# A fitted model's guesses for possibly hypothetical materials (not simulated directly)

Calculations on a RhGe/Si (100) Schottky junction, with O segregated at the interface with ML-r2SCAN with HSE06 band edges (remark: this method failed a lab check) yield an electron barrier of 0.64 eV.
With ML-r2SCAN with HSE06 band edges, we obtain for a ReSi/BeTe (110) Schottky junction (remark: this method failed a lab check) an electron barrier of 1.74 eV.